Surrogate-model predictions

Calculations on Br_O–V_O pair in charge state +1 in BeO in P63mc (wurtzite) with estimated HSE06 yield a migration barrier of 5.29 eV.